Estimates for ideal, clean interfaces

| formula | method | remark | work of separation [J/m²] |
|---|---|---|---|
| CuZn(110)/LaOCl(001) | surrogate r²SCAN+rVV10 | this method failed a lab check: a work of adhesion's change between two substrates | 0.4 |
| hexagonal MoSe2(0001)/orthorhombic PdSe2(001) | surrogate r²SCAN+rVV10 | - | 0.33 |
| fcc Rh(111)/orthorhombic SrCaSi(001) | surrogate r²SCAN+rVV10 | this method failed a lab check: work of separation | 2.93 |
| P-6m2 WN(10-12) on Fm-3m NaBr(110) | surrogate r²SCAN+rVV10 | this method failed a lab check: work of separation | 1.07 |
| cubic BaNbO3(111)/L12 ScRh3(111) | surrogate r²SCAN+rVV10 | - | 4.5 |
| rhombohedral ZnTiO3(0001)/SiO2(101) (P4_12_12) | surrogate r²SCAN+rVV10 | - | 2.14 |
| tetragonal Hf2Si(101)/WC-type MoP(10-10) | surrogate r²SCAN+rVV10 | - | 3.43 |
| Ni(001)/TiSi(001) | surrogate r²SCAN+rVV10 | this method has passed no lab check, and failed one on pairs that react | 4.15 |
| Cmcm FeAl6(001) on Fm-3m Pd(111) | surrogate r²SCAN+rVV10 | - | 4.59 |
| P63/mmc Zn(0001) on P-6m2 WC(10-10) | surrogate r²SCAN+rVV10 | - | 2.02 |
| cubic NbC(100)/face-centered cubic Ni(111) | surrogate r²SCAN+rVV10 | - | 3.06 |
| Pm-3m LaCd(110) on P63/mcm Zr5Ge3(10-10) | surrogate r²SCAN+rVV10 | - | 2.51 |
| orthorhombic SiS2(100)/α-GaGeTe(0001) | surrogate r²SCAN+rVV10 | - | 0.15 |
| hexagonal Ti2AlC(0001)/cubic Ar(100) | surrogate r²SCAN+rVV10 | this method failed a lab check: work of separation | 0.2 |
| hexagonal La(0001)/cubic Ar(111) | surrogate r²SCAN+rVV10 | this method failed a lab check: work of separation | 0.13 |
| Fm-3m MgO(100) on R-3c TeO3(11-20) | surrogate r²SCAN+rVV10 | - | 1.16 |
| B27-TiB(001)/orthorhombic Cu2GeTe3(010) | surrogate r²SCAN+rVV10 | - | 2.57 |
| Pm-3m CoAl(110) on Pm-3m CsPbBr3(110) | surrogate r²SCAN+rVV10 | this method failed a lab check: work of separation | 0.7 |
| α-Ta(110)/monoclinic Pt3Si(11-1) | surrogate r²SCAN+rVV10 | - | 5.19 |
| orthorhombic LaRh(001)/tetragonal AlInP2(112) [zincblende (110)] | surrogate r²SCAN+rVV10 | this method failed a lab check: work of separation | 2.14 |
| Fm-3m Th(110) on Pm-3m Ti3AlC(110) | surrogate r²SCAN+rVV10 | - | 3.12 |
| tetragonal CoPt(001)/tetragonal CoSn2(110) | surrogate r²SCAN+rVV10 | - | 3.18 |
| tetragonal MoO2(101)/tetragonal TiAlN2(001) [rock salt (100)] | surrogate r²SCAN+rVV10 | - | 2.91 |
| tetragonal W2B(101)/orthorhombic Co2Si(101) | surrogate r²SCAN+rVV10 | - | 5.68 |
| bcc Li(111)/hexagonal perovskite Ba5Nb4O15(0001) | surrogate r²SCAN+rVV10 | this method failed a lab check: work of separation | 1.45 |
| rhombohedral Ba2NF(10-14)/hexagonal MoSe2(0001) | surrogate r²SCAN+rVV10 | - | 0.54 |
| Pm-3m ScRh3(111) on P63/mmc Ta3AlC2(0001) | surrogate r²SCAN+rVV10 | - | 5.19 |
| tetragonal CoGa3(111)/rhombohedral La2GeI2(0001) | surrogate r²SCAN+rVV10 | this method failed a lab check: work of separation | 0.37 |
| cubic Li2S(111)/fluorite-type RaF2(111) | surrogate r²SCAN+rVV10 | - | 0.56 |
| P6/mmm TaB2(10-11) on P63mc MgTe(10-10) | surrogate r²SCAN+rVV10 | this method failed a lab check: work of separation | 0.82 |
| Fm-3m NaBr(110) on F-43m ZnTe(110) | surrogate r²SCAN+rVV10 | - | 0.54 |
| orthorhombic Ru5Si3(010)/hexagonal YCu5(10-10) | surrogate r²SCAN+rVV10 | - | 3.89 |